Surrogate-model predictions

At the ML-estimated HSE06 level, Co on Si's site next to interstitial Ni in 4H-SiC in P63mc shows a binding energy (positive if they attract) (Fermi level at the conduction band's bottom) of 0.65 eV. According to ML-predicted HSE06, an interstitial copper atom adjacent to an oxygen monovacancy (Cu(i)–V(O)) in monoclinic hafnium(IV) oxide in P2_1/c, No. 14 has a binding energy (positive if they attract) (v_O(0) + Cu_i(0) → v_O–Cu_i(0)) of 1.71 eV. At the surrogate HSE06 level, substitutional indium adjacent to substitutional silver (In(Si)–Ag(Si)) in elemental silicon (Si) (remark: shallow levels aren't counted) shows a transition level above valence band (+1/0) of 0.17 eV.